compound & theory & remark & n-type SBH [eV] \\
\hline
Ta$_{3}$Sn/InGaP$_{2}$ (001) Schottky junction & ML-r2SCAN with HSE06 band edges & this method failed a lab check & 0.84 \\
Nb$_{3}$Au/β-Ga$_{2}$O$_{3}$ ($\bar{2}$01) Schottky junction & ML-r2SCAN with HSE06 band edges & this method failed a lab check & -0.15 \\
Hf$_{2}$Au/4H-SiC (000$\bar{1}$) Schottky junction & ML-r2SCAN with HSE06 band edges & this method failed a lab check & 1.06 \\
ZrH/c-BN (001) Schottky junction & ML-r2SCAN with HSE06 band edges & this method failed a lab check & 3.14 \\
ZrMo$_{2}$/ZnSe (001) Schottky junction & ML-r2SCAN with HSE06 band edges & this method failed a lab check & 1.01 \\
YTe/Si (001) Schottky junction, with segregated P & ML-r2SCAN with HSE06 band edges & this method failed a lab check & 0.28 \\
ZrMo$_{2}$/CdSe (0001) Schottky junction & ML-r2SCAN with HSE06 band edges & this method failed a lab check & -0.51 \\
Sr5Ge3 on AlGaN2(0001) & ML-r2SCAN with HSE06 band edges & this method failed a lab check & 0.92 \\
YS on O-terminated diamond(111) & ML-r2SCAN with HSE06 band edges & this method failed a lab check & 4.20 \\
Ta$_{5}$Si$_{3}$/InGaAs$_{2}$ (001) Schottky junction & ML-r2SCAN with HSE06 band edges & this method failed a lab check & -0.03 \\
Nb$_{3}$In/GaN (0001) Schottky junction & ML-r2SCAN with HSE06 band edges & this method failed a lab check & 0.65 \\
MoNi3 on c-BN(001) & ML-r2SCAN with HSE06 band edges & this method failed a lab check & 3.51 \\
Ni2In on InGaAs2(110) & ML-r2SCAN with HSE06 band edges & this method failed a lab check & -0.01 \\
Ni$_{2}$Ge/O-terminated diamond (110) Schottky junction & ML-r2SCAN with HSE06 band edges & this method failed a lab check & 3.70 \\
TaMoN on Si(111) & ML-r2SCAN with HSE06 band edges & this method failed a lab check & 0.51 \\
PdSb/ZnS (110) Schottky junction & ML-r2SCAN with HSE06 band edges & this method failed a lab check & 1.77 \\
La$_{2}$Ni$_{3}$/c-BN (110) Schottky junction & ML-r2SCAN with HSE06 band edges & this method failed a lab check & 2.29 \\
MoIr3 on Ge(110) & ML-r2SCAN with HSE06 band edges & this method failed a lab check & 0.50 \\
PdBi$_{2}$/Si (001) Schottky junction & ML-r2SCAN with HSE06 band edges & this method failed a lab check & 0.62 \\
Ta$_{2}$AlC/InAlAs$_{2}$ (001) Schottky junction & ML-r2SCAN with HSE06 band edges & this method failed a lab check & 0.38 \\
ScGa/Si (001) Schottky junction, with segregated F & ML-r2SCAN with HSE06 band edges & this method failed a lab check & 0.17 \\
TiC on N-terminated diamond(001) & ML-r2SCAN with HSE06 band edges & this method failed a lab check & 3.37 \\
Ta5B6 on InAlP2(001) & ML-r2SCAN with HSE06 band edges & this method failed a lab check & 1.15 \\
LaSn$_{3}$/GaAs (110) Schottky junction & ML-r2SCAN with HSE06 band edges & this method failed a lab check & 0.68 \\
TiOs/ZnO (000$\bar{1}$) Schottky junction & ML-r2SCAN with HSE06 band edges & this method failed a lab check & 0.31 \\
ZrPd3 on Si(110) & ML-r2SCAN with HSE06 band edges & this method failed a lab check & 0.53 \\
ZrIr$_{2}$/CdTe (001) Schottky junction & ML-r2SCAN with HSE06 band edges & this method failed a lab check & 0.50 \\
LaH$_{2}$/BeTe (001) Schottky junction & ML-r2SCAN with HSE06 band edges & this method failed a lab check & 1.05 \\
Pt$_{3}$Si/AlGaN$_{2}$ (000$\bar{1}$) Schottky junction & ML-r2SCAN with HSE06 band edges & this method failed a lab check & 2.03 \\
Hf$_{2}$Ni/F-terminated diamond (111) Schottky junction & ML-r2SCAN with HSE06 band edges & this method failed a lab check & 0.49 \\
NbRh$_{3}$/AlN (000$\bar{1}$) Schottky junction & ML-r2SCAN with HSE06 band edges & this method failed a lab check & 2.31 \\
TaPd$_{3}$/Ga$_{2}$AsSb (001) Schottky junction & ML-r2SCAN with HSE06 band edges & this method failed a lab check & 0.17 \\